These calculated values have been blurred a little, so none is exact

1. sapphire (Al2O3), F on O's site next to F on O's site: approximate HSE06 binding energy evaluated at mid-gap -0.41 eV
2. monoclinic ZrO2 in P21/c, complex of N replacing an O atom and a vacancy on the O site: approximate HSE06 thermodynamic +1/0 level above the valence band 4.25 eV
3. alpha-quartz SiO2, Si vacancy beside a Ge_Si substitution: approximate HSE06 (remark: Ge_Si–v_Si(-1) may not be converged; Ge_Si–v_Si can rearrange into a lower defect) binding energy of the complex formed via Ge_Si(0) + v_Si(-1) → Ge_Si–v_Si(-1) 1.26 eV
4. molybdenite (MoS2) in P63/mmc, interstitial H next to interstitial H: approximate HSE06 binding energy of the complex formed via H_i(0) + H_i(0) → H_i–H_i(0) 2.41 eV
5. Ni in Fm-3m, vacancy-mediated aluminum diffusion, fcc, on Ni's site, paired with a vacancy of Ni: approximate r2SCAN hopping barrier for long-range diffusion (in all three dimensions) 1.26 eV
6. 4H-SiC in P6_3mc, pair made of a vanadium dopant on a Si site and a Mg dopant on a Si site: approximate hybrid DFT (HSE06) E_b (energy released on pairing) for Mg(Si) (q = 0) + vanadium(Si) (q = +1) → (Mg(Si)-vanadium(Si)) (q = +1) 0.42 eV
7. HfO2 in Pca21, Ti on the Hf sublattice and the Hf vacancy side by side: approximate HSE06 (remark: Ti_Hf–v_Hf(-5) may not be converged; Ti_Hf–v_Hf(-6) may not be converged; Ti_Hf–v_Hf can rearrange into a lower defect) thermodynamic charge transition level (-5/-6) from the valence band 5.94 eV
8. rhombohedral LaAlO3, H interstitial beside substitutional Ca on the La sublattice: approximate HSE06 +1/0 charge-state transition energy above the VBM 0.58 eV
9. β-Ga2O3, complex of Cl on the O site and a H atom at an interstitial site: approximate HSE06 binding energy (positive if they attract) (Cl_O(+1) + H_i(+1) + 2 e⁻ → Cl_O–H_i(0)) -0.17 eV
10. cubic diamond (C), magnesium substituting for carbon next to a carbon vacancy: approximate HSE06 (remark: Mg_C–v_C(-3) may not be converged) ε(-2/-3) above the valence band maximum 4.23 eV
11. tetragonal SrTiO3 in I4/mcm, La_Sr-Mg_Ti pair: approximate HSE06 (remark: sensitive to the host's soft mode; the perfect host can distort, which the reference lacks; the host may rearrange around La_Sr–Mg_Ti(+1); the host may rearrange around Mg_Ti(0)) pair binding energy (La_Sr(+1) + Mg_Ti(0) → La_Sr–Mg_Ti(+1)) -0.22 eV
12. Hf0.5Zr0.5O2 in hafnia's polar orthorhombic form, with Hf and Zr in alternate (001) planes, La on Zr's site next to a vacancy of O: approximate HSE06 location of ε(+1/0) above the valence band edge 4.16 eV
13. zircon, ZrSiO4, 1NN complex of an extra H atom between lattice sites with a single Si vacancy: approximate HSE06 (remark: v_Si can rearrange into a lower defect) pair binding energy at total charge -3 3.7 eV
14. InGaZnO4 in P2/m, nearest-neighbour pair of the Hf-on-In substitution and a vacancy on the Ga sublattice, an ordered alloy: approximate HSE06 (remark: Hf_In–v_Ga(+3) can rearrange into a lower defect; the host may rearrange around Hf_In–v_Ga(+3); Hf_In–v_Ga(+2) can rearrange into a lower defect; the host may rearrange around Hf_In–v_Ga(+2); Hf_In–v_Ga can rearrange into a lower defect) +3/+2 charge-state transition energy above the VBM 0.35 eV
15. zinc-blende CdTe, 1NN complex of one In atom in place of a host Cd atom with substitutional As on the Te site: approximate HSE06 (remark: the host may rearrange around As_Te(+1)) pair binding energy for a Fermi level at the valence band's top 0.23 eV
16. hexagonal La2O3, nearest-neighbor pair of a V_La vacancy and a Ge atom occupying a La site: approximate HSE06 (remark: some electrons of Ge_La–v_La(-6) may be the host's own; Ge_La–v_La(-6) may not be converged; Ge_La–v_La can rearrange into a lower defect; the host may rearrange around Ge_La–v_La(-6)) fixed-charge binding energy for Ge_La(-3) + v_La(-3) → Ge_La–v_La(-6) -0.59 eV